Machine-learning estimates, not calculations

[surrogate HSE06] monoclinic HfO2 in P21/c, Fe_i defect directly beside N at an interstitial site: association energy for Fe_i(+3) + N_i(+2) → Fe_i–N_i(+5) = -0.99 eV